Surrogate-model predictions (not calculations).

Formula	Space group	Case	Method	Remark	Result
Mg$_2$Mn$_2$Be$_{12}$Zn$_3$Te$_{19}$	Imm2, #44	-	ML-r2SCAN meta-GGA	-	predicted band gap 1.83 eV
germanium-tellurium-selenium glass (6 at.% Ge, 46 at.% Te and 48 at.% Se)	-	-	ML-r2SCAN with HSE06's shift	a learned potential made the glass; this method failed a lab check	predicted Tauc gap 0.78 eV
FrMoOF$_4$	C2, #5	-	ML-r2SCAN+rVV10	-	hole mass 21.9 m_e
non-crystalline iron-phosphorus (89 at.% Fe and 11 at.% P)	-	-	ML-r2SCAN meta-GGA	a learned potential made the glass	density 7.35 g/cm³
LaGa$_2$ deposited on Cd$_2$SeTe(001)	-	-	ML-r2SCAN meta-GGA	-	interface energy -0.67 J/m²
TlLiTe	P4/nmm, #129	-	ML-r2SCAN+rVV10	-	bulk modulus 23.7 GPa
In$_{0.1875}$Al$_{0.625}$Ga$_{0.1875}$As/Ge interface, strained to Ge (110)	-	-	ML-HSE06 with spin–orbit coupling	this method failed a lab check	hole barrier from the first layer into the second -0.88 eV
Pb-W-Ga-Zn-O glass (cation ratio Pb:W:Ga:Zn = 43:24:18:15)	-	-	ML-r2SCAN+rVV10	a learned potential made the glass	density 7.12 g/cm³
Al5As3S3	Pmm2	neutral S vacancy, S-rich	ML-r2SCAN+rVV10	-	defect formation energy 3.40 eV
CoPd$_7$	I4/mmm, #139	(112) slab	ML-r2SCAN meta-GGA	-	surface energy 1.69 J/m2
Zr$_6$PbScO	Pmn2$_1$, #31	(110) slab	ML-GGA-PBEsol	-	surface energy 1.66 J/m2
film of GaPO$_4$(10$\bar{1}$2) (P3$_1$21) on TmNiSb(110) (F$\bar{4}$3m), lattice match 2	-	-	ML-r2SCAN+rVV10 with HSE06 band edges	4f levels left out	valence offset (film less substrate) -4.53 eV
amorphous Ge29Se49Te22	-	-	ML-r2SCAN+rVV10	a learned potential made the glass	Young's modulus 16.6 GPa
Mg2HgSeS2	Cmc21	-	an ML model of an optimally tuned hybrid with spin-orbit coupling	-	predicted band gap 3.28 eV
Ba$_2$RhCu	Amm2, #38	-	ML-r2SCAN meta-GGA	-	bulk modulus 28.6 GPa
NaCu$_2$Ga$_3$	P4/nmm, #129	-	ML-r2SCAN, quasi-harmonic to first order	-	mean linear thermal expansion at 300 K by r2SCAN 22.8 10⁻⁶/K